La3 Pd1 [Pnma] by ML-r²SCAN (remark: without LO-TO splitting) -> ω_max(Γ) 123 cm^-1
a-Si29Ca7.7O58.2N5.1 by ML-r2SCAN+rVV10 (remark: a learned potential made the glass) -> Young's modulus E 75 GPa
In0.375Ga0.625As0.4375P0.5625/InP heterostructure, coherently strained to (001)-oriented InAs by ML-HSE06 with spin–orbit coupling (remark: this method failed a lab check) -> band offset CBM(InP) − CBM(In0.375Ga0.625As0.4375P0.5625) 0.1 eV
C10H10BrF6As2P [P2_1/c] by ML-r2SCAN+rVV10 -> mh 5 m_e